ordered InSe0.75Te0.25 (space group Pmn2_1) | ML-r2SCAN+rVV10 | predicted Eg 0.55 eV
NdTe (100) on MgBe2N2 (10-11) | ML-r2SCAN+rVV10 with HSE06 band edges (remark: this method failed a lab check; 4f levels left out) | n-SBH 3.29 eV